Approximate values from a learned model:

formula; space group; method; SOC-induced valence-band spin splitting [meV]
orthorhombic Y2CaO4; Pnma; ML-r²SCAN + spin-orbit coupling; 0.0
Ag2Y2SnS6; C2/m; ML-r²SCAN + spin-orbit coupling; 0.0
Rb4PbO3; Ibca; ML-r²SCAN + spin-orbit coupling; 0.0
monoclinic KHo(NH2)4; C2/c; ML-r²SCAN + spin-orbit coupling; 0.0
RbBZnF6; P21/m; ML-r²SCAN + spin-orbit coupling; 0.0
triclinic Ba3Ta2As2S11; P-1; ML-r²SCAN + spin-orbit coupling; 0.0
monoclinic BaLaAgO3; P21/m; ML-r²SCAN + spin-orbit coupling; 0.0
tetragonal NaKMg2As2; P4mm; ML-r²SCAN + spin-orbit coupling; 0.0
monoclinic BaTmCuSiS5; P21/c; ML-r²SCAN + spin-orbit coupling; 0.0
orthorhombic BaGeAs2; Pnma; ML-r²SCAN + spin-orbit coupling; 0.0
triclinic C6H4O2NCl; P-1; ML-r²SCAN + spin-orbit coupling; 0.0
monoclinic Li2PaCl8; C2/m; ML-r²SCAN + spin-orbit coupling; 0.0